Crystal  Theory  Remark  Formation energy [eV/atom]
non-crystalline titanium-germanium-silicon-arsenic (8 at.% Ti, 32 at.% Ge, 37 at.% Si and 23 at.% As)  ML-r²SCAN+rVV10  a learned potential made the glass  0.04
non-crystalline cobalt-boron-nitrogen (26 at.% Co, 7 at.% B and 67 at.% N)  ML-r²SCAN  a learned potential made the glass  0.03
amorphous nickel-copper-boron (39 at.% Ni, 32 at.% Cu and 29 at.% B)  ML-r²SCAN  a learned potential made the glass  -0.04
amorphous Bi52Si44Ta4 oxide  ML-r²SCAN+rVV10  a learned potential made the glass  -2.20
non-crystalline Al₁₄.₅Ta₁₁.₈Hf₇.₄O₆₆.₂  ML-r²SCAN+rVV10  a learned potential made the glass  -3.25
amorphous Ba48La23Lu16Co13 oxide  ML-r²SCAN+rVV10  a learned potential made the glass  -3.11
non-crystalline Si₂₂.₂Bi₇W₄O₆₆.₈  ML-r²SCAN+rVV10  a learned potential made the glass  -2.59
non-crystalline indium-arsenic-tellurium (13 at.% In, 34 at.% As and 53 at.% Te)  ML-r²SCAN+rVV10  a learned potential made the glass  -0.02
non-crystalline Sn₁₇.₆Zn₁₂.₉In₄.₃Ga₄.₃O₆₀.₉  ML-r²SCAN+rVV10  a learned potential made the glass  -1.74
non-crystalline germanium-tellurium-selenium (9 at.% Ge, 37 at.% Te and 54 at.% Se)  ML-r²SCAN+rVV10  a learned potential made the glass  0.02
amorphous Ni51Au20Ta29  ML-r²SCAN  a learned potential made the glass  -0.07
non-crystalline Hf₁₆.₁Zr₈Al₅Nb₄.₃O₆₆.₆  ML-r²SCAN+rVV10  a learned potential made the glass  -3.51
amorphous calcium-cobalt-tungsten-tantalum (34 at.% Ca, 29 at.% Co, 25 at.% W and 12 at.% Ta)  ML-r²SCAN  a learned potential made the glass  0.32
non-crystalline Sn₁₃.₃In₉.₄Zn₉Al₇.₄O₆₀.₉  ML-r²SCAN+rVV10  a learned potential made the glass  -2.00
non-crystalline Zn₃₁.₉W₆.₄Bi₄.₃O₅₇.₄  ML-r²SCAN+rVV10  a learned potential made the glass  -1.71
non-crystalline Ge₂₃.₆Si₅.₅Ga₅.₁O₆₅.₈  ML-r²SCAN+rVV10  a learned potential made the glass  -1.93
non-crystalline indium-arsenic-selenium (8 at.% In, 25 at.% As and 67 at.% Se)  ML-r²SCAN+rVV10  a learned potential made the glass  -0.11
amorphous Si82Al18 oxynitride with 76% N  ML-r²SCAN+rVV10  a learned potential made the glass  -1.51
non-crystalline gallium-germanium-phosphorus-tellurium (9 at.% Ga, 15 at.% Ge, 42 at.% P and 34 at.% Te)  ML-r²SCAN+rVV10  a learned potential made the glass  0.00
non-crystalline Ta₁₉.₅Zr₈.₇Si₁.₈O₆₉.₉  ML-r²SCAN+rVV10  a learned potential made the glass  -3.19
amorphous zirconium-titanium-hafnium (40 at.% Zr, 33 at.% Ti and 27 at.% Hf)  ML-r²SCAN  a learned potential made the glass  0.14
amorphous Si66B23Ta11 oxide  ML-r²SCAN+rVV10  a learned potential made the glass  -2.89
non-crystalline germanium-antimony-tellurium (21 at.% Ge, 12 at.% Sb and 67 at.% Te)  ML-r²SCAN+rVV10  a learned potential made the glass  0.06
amorphous tungsten-silicon-boron (65 at.% W, 4 at.% Si and 31 at.% B)  ML-r²SCAN  a learned potential made the glass  0.09